# ML estimates for known or invented materials

Al$_2$Ag$_4$Mg (space group R-3m) by ML-r²SCAN -> Drude plasma energy (maximum over directions) 7.4 eV
La2Mg6Ge3 (space group P-62m) by ML-r²SCAN -> cohesive energy per atom 3.2 eV per atom
Na3Fe4As4 (space group P21) by ML-r²SCAN -> cohesive energy per atom 3.4 eV per atom
NaSiPO4 (space group P21/c), at 300 K by ML-r²SCAN+U -> c-axis phonon thermal conductivity k$_{ph}$ 2.1 W m⁻¹ K⁻¹